Machine-learning estimates, not calculations

compound & functional & remark & work of separation [J/m²] \\
\hline
Bi(0001) on W5Si3(101) (W5Si3 structure) & ML-estimated r2SCAN+rVV10 & this method has passed no lab check, and failed one on pairs that react & 1.47 \\
VRh$_{3}$(111) (Pm$\bar{3}$m) deposited on GeS(100) (Pnma) & ML-estimated r2SCAN+rVV10 & this method failed a lab check: work of separation & 1.84 \\